Surrogate-model predictions

rutile GeO2, Ga on O's site next to Ta on Ge's site by estimated HSE06 -> association energy for Ga_O(+3) + Ta_Ge(+1) → Ga_O–Ta_Ge(+4) -0.85 eV
rhombohedral LaAlO3, C_La-P_Al complex by estimated HSE06 -> binding energy (attraction positive) for C_La(-4) + P_Al(0) → C_La–P_Al(-4) 1.96 eV
α-Al2O3, Mo at a site normally held by Al immediately neighbouring one Zr atom in place of a host Al atom by ML-estimated HSE06 -> binding energy of the neutral pair 1.27 eV
α-Ge, B_Ge-Zn_Ge pair by surrogate HSE06 -> pair binding energy for a Fermi level at the conduction band's bottom -0.6 eV
C (space group Fd-3m), interstitial Ni next to interstitial Ni by estimated HSE06 -> binding energy, neutral complex from neutral partners 1.03 eV
cubic Sc2O3, W occupying one Sc site as a nearest neighbour of the F-on-O substitution by estimated HSE06 -> binding energy (positive if they attract) (F_O(+1) + W_Sc(-1) → F_O–W_Sc(0)) 0.68 eV
wurtzite GaN, one Ba atom in place of a host Ga atom paired with a single Ga vacancy at nearest-neighbour distance by ML-estimated HSE06 -> complex binding energy, Ba_Ga(0) + v_Ga(+1) → Ba_Ga–v_Ga(+1) 3.01 eV
β-Si3N4, Y at a site normally held by Si as a nearest neighbour of Re occupying one Si site by surrogate HSE06 -> binding energy (positive if they attract) (Re_Si(0) + Y_Si(-1) → Re_Si–Y_Si(-1)) 0.26 eV
monoclinic HfO2, C_Hf-Cu_i pair by ML-predicted HSE06 -> energy lowering upon pairing, C_Hf(+1) + Cu_i(+2) → C_Hf–Cu_i(+3) 1.49 eV
cubic Y2O3 (space group Ia-3), interstitial H next to interstitial vanadium (V, which isn't a vacancy) by estimated HSE -> association energy ((Hᵢ–vanadiumᵢ)•••• formed from Hᵢ• + vanadiumᵢ•••, energy released on pairing) -0.76 eV
α-quartz SiO2, Zn atom occupying a Si site paired with an extra, interstitial Cu atom by surrogate HSE06 -> binding energy at E_F = the conduction band's bottom -0.28 eV
rutile SnO2 (space group P42/mnm), interstitial manganese beside copper in place of one tin atom by ML-estimated HSE06 -> binding energy (positive if they attract) (Cu_Sn(-2) + Mn_i(+2) → Cu_Sn–Mn_i(0)) 3.96 eV